All results below come from a machine-learned surrogate that estimates what the named method would give; none is a calculation or measurement. Some random noise has been added.

The entry for one vanadium atom in an interstitial position located at the Si(110)/VGe₂ (CrSi2 type) boundary (remark: an idealized interface) records the ML-r2SCAN interfacial dopant segregation energy as -2.2 eV.
System: the B3V cluster in diamond cubic Si after capturing a single Nb interstitial; functional: ML-HSE06; capture energy (drop in energy on adding one neutral interstitial to the neutral cluster): about 4.1 eV.
What does ML-HSE06 give for the association energy for neutral defects (positive means attraction) of the hafnium-zinc pair (Hf_Si–Zn_Si) in zincblende SiGe (F-43m, cubic, compositionally ordered alloy)? 0.1 eV.
Based on ML-r2SCAN+rVV10, the relaxed separation work (lower of the values for leaving the impurity on the film or on the substrate) for the Pb(001)/TaN(110) (rock salt structure) boundary decorated with F at an areal density of 12.9 nm^-2 (remark: this method has passed no lab check, and failed one on pairs that react) is estimated at 0.63 J/m^2.
Based on ML-r2SCAN, the relaxed film-substrate work of separation for PtCoO₂(011̄2) (delafossite type) coated with Au(001), with an amount of Cr equivalent to 1.10 ML at the boundary (remark: not checked against measurements) is estimated at about 2.8 J/m^2.
Evaluating the segregation energy per dopant atom for one Cu atom in an interstitial position at the interface of PtGe₂ on Si(110) (remark: an idealized interface) with ML-r2SCAN gives about -1.2 eV.
ML-HSE06 predicts the interstitial trapping energy (energy before capture minus energy after, neutral charge states throughout) for a single Co interstitial trapped by the Zn3V cluster in diamond-cubic germanium (Fd-3m) to be 1.5 eV.
When diamond cubic Si containing a single Fe interstitial attached to a vacant site bordered by three Be in substitutional positions is treated with ML-HSE06, the interstitial detachment energy (cost of moving the added interstitial far from the cluster, all species neutral) is 2.0 eV.
For the bulk-to-interface segregation energy for the As_Si substitutional defect placed at the Au-on-Si(110) interface (remark: an idealized interface), the ML-r2SCAN value is about -1.0 eV.
The ML-r2SCAN functional places the interfacial segregation energy (energy at the preferred interface site, taking the semiconductor interior as zero) for the HfH₂/Si(001) interface with the Cl_i defect (remark: an idealized interface) at about -2.4 eV.
What does ML-r2SCAN give for the relaxed film-substrate work of separation of the TiN(001)/Hf-terminated SrHfO₃(101) (orthorhombic perovskite type) stack with F at a coverage of 1/3 ML between the layers (remark: not checked against measurements)? 1.00 J/m^2.
